Estimated by a model fitted to DFT

formula, theory, remark, work of separation [J m-2]
Pd7Se4 (100) [P21212] on top of ZrS (001) [P4/nmm], ML-r2SCAN+rVV10, -, 1.3
ScSb (100) [Fm-3m] on top of Pt2Ge3 (100) [Pnma], ML-r2SCAN+rVV10, -, 1.9
P63/mmc Mg(0001) on R-3c InBO3(10-11), ML-r2SCAN+rVV10, this method failed a lab check: work of separation, 2
Co2AlSi2 (0001) [P-3m1] on top of HfRu (111) [Pm-3m], ML-r2SCAN+rVV10, -, 4